Surrogate-model predictions for materials that may not exist (not first-principles results)

With ML-r2SCAN, we obtain for Nb2O (C2/m, no. 12) an absorptive part of the interband relative permittivity at 1 eV of 38.1.

With ML-r2SCAN, we obtain for In5Zr2 (P4/mbm, no. 127) an absorptive part of the interband relative permittivity at 1 eV of 33.5.

Calculations on Ca8MgPd2 (C2/m, no. 12) with ML-r2SCAN yield an absorptive part of the interband relative permittivity at 1 eV of 27.6.

With ML-r2SCAN, we obtain for Zr3B12Ir5Rh10 (Fm-3m) an absorptive part of the interband relative permittivity at 1 eV of 27.5.

With ML-r2SCAN, we obtain for Y16NiAu7 (P-3m1) an absorptive part of the interband relative permittivity at 1 eV of 32.9.

With ML-r2SCAN, we obtain for Zr4RhO2 (Cmcm) an absorptive part of the interband relative permittivity at 1 eV of 36.8.

Calculations on Mn6AlSnN2 (P4/mmm) with ML-r2SCAN yield an absorptive part of the interband relative permittivity at 1 eV of 27.9.

With ML-r2SCAN, we obtain for CoGa5Hf (P4/mmm, no. 123) an absorptive part of the interband relative permittivity at 1 eV of 24.0.

With ML-r2SCAN, we obtain for Al4Fe3V (I4/mmm, no. 139) an absorptive part of the interband relative permittivity at 1 eV of 35.5.

With ML-r2SCAN, we obtain for CaMg2Ta (P4/mmm, no. 123) an absorptive part of the interband relative permittivity at 1 eV of 31.3.

Calculations on Al7Ce2MoSn2Ta2 (R3, no. 146) with ML-r2SCAN yield an absorptive part of the interband relative permittivity at 1 eV of 34.1.

With ML-r²SCAN+rVV10, we obtain for AlAuBi4 (C2/c, no. 15) an absorptive part of the interband relative permittivity at 1 eV of 52.8.

Calculations on CoIr2Sc3Sn3 (P-62m, no. 189) with ML-r2SCAN yield an absorptive part of the interband relative permittivity at 1 eV of 19.9.

With ML-r2SCAN, we obtain for Co2NNiPd (P4/mmm, no. 123) an absorptive part of the interband relative permittivity at 1 eV of 35.2.

Calculations on Hf13In3P5Ta (P4/mcc, no. 124) with ML-r2SCAN yield an absorptive part of the interband relative permittivity at 1 eV of 34.9.

With ML-r2SCAN, we obtain for La6Co2Ga (Pm) an absorptive part of the interband relative permittivity at 1 eV of 46.4.